formula & space group & system & theory & result \\
\hline
Mn$_{2}$IrO$_{6}$ & P$\bar{4}$2$_{1}$m & - & ML-r2SCAN+U & modulus of the electron spin polarization P(E$_{F}$) 64.7 % \\
BaMgCaTe3 & Cmcm & at 300 K & ML-r2SCAN+rVV10 & median heat-carrier lifetime 8.6 ps \\
MgSi(PO$_{4}$)$_{2}$ & C2/m & - & ML-r2SCAN & ionic permittivity 5.1 \\
RbAgS & Pnma & - & ML-r2SCAN+rVV10 shifted to the HSE06 gap & photon energy at which the direct absorption coefficient reaches 10 μm⁻¹ 3.78 eV \\
Zr4ScInN6F4 & Pnma & - & ML-r2SCAN shifted to the HSE06 gap & refractive index at 589 nm for light polarized along c 2.36 \\
Ca$_{3}$Sr$_{2}$Co$_{6}$ & R$\bar{3}$m & - & ML-r2SCAN+rVV10 & modulus of the electron spin polarization P(E$_{F}$) 9.1 % \\
CuMoS2 & I-42d & - & ML-r2SCAN & θ$_{D}$ 262 K \\
DyNiZn$_{4}$ & P1 & - & ML-r2SCAN & electrical resistivity times electron MFP 17.5 ×10⁻¹⁶ Ω m² \\
Ca$_{2}$Hf$_{3}$S$_{8}$ & C2/m & - & ML-r2SCAN & highest Γ-point LO phonon wavenumber 364 1/cm \\
Y$_{7}$IrOs$_{4}$Pd$_{4}$O$_{32}$ & P2/m & - & ML-r2SCAN & electronic DOS at the Fermi energy 0.165 per eV per atom \\
Sr$_{2}$Hf$_{7}$O$_{16}$ & R$\bar{3}$ & - & ML-r2SCAN & Δn 0.031 \\
Pu(HF$_{2}$)F$_{2}$ & Cmcm & - & ML-r2SCAN+U shifted to the HSE06 gap & V$_{d}$ 70 \\